Estimates for ideal, clean interfaces

- interface between Ca (001) and TaN-ended ε-TaN-structured TaN (0001): surrogate r2SCAN+rVV10 (remark: this method has passed no lab check, and failed one on pairs that react) work of separation 3.05 J/m²